Values estimated by a neural network for known or invented materials (not simulated directly)

hexagonal Sr$_2$Ni$_2$AsP [P-6m2] by ML-r2SCAN meta-GGA → electronic density of states at the Fermi level N(E$_F$) 0.66 per eV per atom
triclinic Sr$_{23}$AgW$_7$TcO$_{48}$ [P-1] by ML-r2SCAN + spin-orbit coupling → r2SCAN+SOC band gap 0.86 eV
Y5MgRu4 [P4/mmm] by ML-r2SCAN meta-GGA → average interband ε₂ between 800 and 2500 nm 23.8
HfTi4Re [P-3m1] by ML-r2SCAN meta-GGA → resistivity–mean free path product (ρλ) 16.6 ×10⁻¹⁶ Ω m²
rhombohedral Y$_{12}$V$_2$Te$_9$As$_4$WS$_5$ [R3m] by ML-r2SCAN+rVV10 → logarithmic volume derivative of the magnetic moment 0.42
W6Ru2Sc [C2/m] by ML-r2SCAN meta-GGA → ε$_2$ at 1.25 eV excluding the intraband (Drude) term 40.4
Be2Pt3O8 [C2/m] by ML-r2SCAN meta-GGA → estimated volume deformation potential of the minimum direct band gap -1.68 eV
hexagonal Hf$_5$Si$_3$O [P6$_3$/mcm] by ML-r2SCAN meta-GGA → C$_{33}$ 304 GPa
Ba2Sr2CaCdSi4O14 [P-1] by ML-r2SCAN+U → Debye temperature from the mean phonon frequency 768 K
Y4CuC2S [P-6m2] by ML-r2SCAN meta-GGA → average volume per atom 19.7 A^3/atom
triclinic Li$_2$La$_2$HfGeO$_8$ [P-1] by ML-r2SCAN shifted to the HSE06 gap → refractive index at 589 nm 1.93
cubic TaV$_2$O$_6$N [Pa-3] by ML-r2SCAN meta-GGA → energy gain of the FM state over the most stable alternative spin configuration 0 meV per magnetic atom
triclinic K$_4$W$_5$O$_{17}$ [P-1] by ML-r2SCAN meta-GGA → m*$_{DOS}$ (electrons) 8.1 mₑ
Sc3MnGa5 [Amm2] by ML-r2SCAN meta-GGA → electronic density of states at the Fermi level N(E$_F$) 0.433 per eV per atom
hexagonal TbAlIn [P-62m] by ML-r2SCAN meta-GGA → DOS(E$_F$) (with SOC) 0.349 per eV per atom
triclinic KRu$_2$(P$_2$O$_7$)$_2$ [P-1] by ML-r2SCAN meta-GGA → energy offset of the next same-spin conduction band 0.08 eV